Machine-learning estimates, not calculations

| Formula | Functional | Remark | Ideal work of separation (W_sep) [J m⁻²] |
|---|---|---|---|
| Fd-3m YRh2(100) grown on Pm-3m NbO(100) | ML-estimated r²SCAN+rVV10 | - | 3.55 |
| P6/mmm AlB2(0001) grown on F-43m ZnTe(100) | ML-estimated r²SCAN+rVV10 | this method failed a lab check: work of separation | 0.55 |
| Cmmm Ta5B6(010) grown on Cmcm HfGe2(021) | ML-estimated r²SCAN+rVV10 | - | 3.06 |
| Pm-3m MgAu(111) grown on I4/mmm Sr4P2O(101) | ML-estimated r²SCAN+rVV10 | this method failed a lab check: work of separation | 1.37 |
| Cmcm TaB(010) on Fm-3m Pd(100) | ML-estimated r²SCAN+rVV10 | - | 5.34 |
| Pm-3m Ba3SnO(100) grown on R32 Ni3Se2(10-11) | ML-estimated r²SCAN+rVV10 | - | 1.6 |
| Fm-3m NaBr(100) grown on Pm-3m TlCl(110) | ML-estimated r²SCAN+rVV10 | - | 0.25 |
| Pm-3m PdCu3(100) grown on Pm-3m TiTc(110) | ML-estimated r²SCAN+rVV10 | - | 3.89 |
| Pm-3m YB6(111) grown on I4/mmm Ba2ZnN2(001) | ML-estimated r²SCAN+rVV10 | this method failed a lab check: work of separation | 0.86 |
| Pm-3m LiTl(100) grown on Pm-3m CsPbF3(100) | ML-estimated r²SCAN+rVV10 | this method failed a lab check: work of separation | 0.97 |
| Cmcm CaTi2O4(010) grown on P63/mmc Ti(10-11) | ML-estimated r²SCAN+rVV10 | - | 4.05 |
| I4/mmm TiGa3(112) grown on P-3m1 Ta2C(10-10) | ML-estimated r²SCAN+rVV10 | - | 4.3 |
| P6/mmm YCo5(10-10) on P63/mmc Re(0001) | ML-estimated r²SCAN+rVV10 | - | 4.38 |
| Fm-3m Ir2P(110) on I-42m Cu2CdGeSe4(001) | ML-estimated r²SCAN+rVV10 | this method failed a lab check: work of separation | 1.29 |
| Pm-3m HoHg(100) grown on Pnma Ni2Si(100) | ML-estimated r²SCAN+rVV10 | - | 3.99 |
| P42/mnm RuO2(100) on P63/mmc Ti2GaC(10-10) | ML-estimated r²SCAN+rVV10 | - | 2.77 |